Machine-learning estimates, not calculations

surrogate HSE06 run on monoclinic HfO2, extra N atom between lattice sites next to one Li atom in an interstitial position finished: fixed-charge binding energy for Li_i(+1) + N_i(-1) → Li_i–N_i(0) = 0.64 eV
ML-predicted HSE06 run on bixbyite Sc2O3, first-neighbour pair formed by the N-on-O substitution and interstitial Cr (remark: shallow levels aren't counted) finished: ε(+1/0) above the valence band maximum = 3.65 eV
estimated HSE06 run on diamond cubic Si (Fd-3m), vacant Si site as a nearest neighbour of a single Fe interstitial (remark: shallow levels aren't counted) finished: CBM-referenced depth of ε(+1/0) = 1.02 eV
ML-estimated HSE06 run on cubic diamond (C), nearest-neighbour configuration of interstitial Ni and substitutional P on the C site finished: neutral binding energy = 2.02 eV